Surrogate-model predictions

We ran ML-predicted r²SCAN+rVV10 on TaSi2(0001) [P6422] on top of Li2CeP2(0001) [P-3m1] (remark: this method failed a lab check: work of separation) and found that its work of separation is 1.2 J/m².
When Sr2Ru3O10(100) [C2/m] on top of Ag3PSe4(110) [Pmn21] is calculated with ML-predicted r²SCAN+rVV10 (remark: this method failed a lab check: work of separation), the work of separation is 0.4 J/m².
When W(110) [Im-3m] on top of Ag3AsS3(11-20) [R3c] is calculated with ML-predicted r²SCAN+rVV10 (remark: this method failed a lab check: work of separation), the work of separation is 2.5 J/m².
We ran ML-predicted r²SCAN+rVV10 on NbAs(001) [I41md] on top of Ni3Ge(100) [Pm-3m] and found that its work of separation is 5.1 J/m².
We ran ML-predicted r²SCAN+rVV10 on ZnGa2Te4(001) [I-4] on top of GeS(100) [Pnma] and found that its work of separation is 0.4 J/m².
When PrMg(110) [Pm-3m] on top of ScGe(111) [Cmcm] is calculated with ML-predicted r²SCAN+rVV10, the work of separation is 1.8 J/m².
We ran ML-predicted r²SCAN+rVV10 on HfW2(111) [Fd-3m] on top of Mg(0001) [P63/mmc] and found that its work of separation is 3.6 J/m².
We ran ML-predicted r²SCAN+rVV10 on P63/mcm Hf5Si3(10-10) on Fm-3m Cu(100) and found that its work of separation is 3.7 J/m².